- ZnP2O6 [C2/c], T = 300 K: ML-r2SCAN lattice thermal conductivity 3.7 W/(m K)